## K2FeGeO4 in C2221
ML-HSE06, on the structure from r²SCAN+U results
ion-clamped dielectric constant: 2.90

## Sr2TmTaO6 in P21/c
ML-r²SCAN results
ion-clamped dielectric constant: 4.07